crystal  symmetry  method  result
Sc3In3Bi2Se6  F-43m  ML-r2SCAN and r2SCAN+rVV10  electronic permittivity 12
Li2RaGeS4  I-42m  ML-r2SCAN meta-GGA  electronic permittivity by r2SCAN 4.4
Sr3GeTe  Pnma  ML-r2SCAN meta-GGA  electronic permittivity 10
Mg5Nb2O12  C2/m  ML-r2SCAN and HSE06  electronic permittivity 3.4
Na4Ca4Tl2AsBr5Cl6  C2/m  ML-r2SCANh  electronic permittivity 3.2
PtOCl2  Immm  ML-r2SCAN+rVV10 and HSE06  electronic permittivity 7.4
Mg3CdBeTe5  P21  ML-HSE06 hybrid DFT  electronic permittivity 5.7
Zn2(BO3)(OH)  P21  ML-HSE06 hybrid DFT  electronic permittivity 2.6
Ge9BPN12  Pm  ML-r2SCAN and r2SCAN+rVV10  electronic permittivity 5.0
Ba(OH)Cl  P-1  ML-r2SCAN meta-GGA  electronic permittivity 2.8
La2LuB3N6  P-1  ML-r2SCAN meta-GGA  electronic permittivity by r2SCAN 5.8
AgTiNbO5  Cm  ML-HSE06 hybrid DFT  electronic permittivity 4.8
SrTaO2N  Pmc21  ML-r2SCANh  electronic permittivity 5.7
Lu3ScSO5  P63/mmc  ML-HSE06 hybrid DFT  electronic permittivity 4.4
KCuMnS2  I-4m2  ML-HSE06 hybrid DFT  electronic permittivity 4.9
double perovskite Ba2LuRuO6  -  ML-r2SCAN and HSE06  electronic permittivity 5.2
RbBS3  Imm2  ML-HSE06 hybrid DFT  electronic permittivity 3.6
MgSc2TiS6  R-3  ML-HSE06 hybrid DFT  electronic permittivity 7.6
SrLa3SbSe4  Pnma  ML-r2SCAN and PBEsol+U  electronic permittivity 10
Cs2Rb3Sr2Nb2O8F3  P63/mmc  ML-r2SCAN meta-GGA  electronic permittivity by r2SCAN 2.8
FrOH  Pn-3  ML-r2SCAN and r2SCAN+rVV10  electronic permittivity 2.9
Lu4Mg2SiO10  P-62m  ML-r2SCAN meta-GGA  electronic permittivity 3.5
ordered Mg0.8Hg0.2O  R3m  ML-HSE06 hybrid DFT  electronic permittivity 3.7
MnSO3  Pbca  ML-r2SCAN meta-GGA  electronic permittivity by r2SCAN 3.2
SbP5  Cm  ML-r2SCAN meta-GGA  electronic permittivity by r2SCAN 13
Sr2Mg2(SiN2)N2  P63/mmc  ML-HSE06 hybrid DFT  electronic permittivity 4.7
Na3Li2ReO6  C2/m  ML-r2SCAN meta-GGA  electronic permittivity by r2SCAN 3.8
Li3Ni4SbO8  C2/m  ML-r2SCAN+U and HSE06  electronic permittivity 4.0
Tl2Se3  C2/c  ML-r2SCAN and r2SCAN+rVV10  electronic permittivity 13
AgPt4RhO10  P1  ML-HSE06 hybrid DFT  electronic permittivity 7.3
SiSF8  I-4m2  ML-r2SCAN meta-GGA  electronic permittivity 1.9
Li2Al2Se3S  C2  ML-r2SCAN meta-GGA  electronic permittivity 4.4